PbSi₃ on an amorphous SiO₂ substrate was studied in ML-r2SCAN meta-GGA (remark: a learned potential made the glass), where its unrelaxed W_sep equals 0.32 J m⁻².
Within ML-r²SCAN+U+rVV10, Fr2CoCl4 (P21/c) is found to have a predicted energy band gap of 3.61 eV.
Within ML-r²SCAN+rVV10, melt-quenched amorphous Si₀.₈₆Ca₀.₁₄OxNy (N/(N+O) = 0.52) (remark: a learned potential made the glass) is found to have an E-modulus of 144 GPa.
Within ML-HSE06+SOC, the Ga₀.₆₂₅Al₀.₃₇₅As/AlAs interface on a (001) AlAs₀.₉₃₇₅Sb₀.₀₆₂₅ substrate (remark: this method failed a lab check) is found to have a valence band offset (Al₀.₃₇₅Ga₀.₆₂₅As relative to AlAs) of 0.39 eV.